A fitted model's guesses.

At the ML-r2SCAN+rVV10 level, In3AlLi4Na8Sb8 (P-1) shows a shear modulus of 17.4 GPa.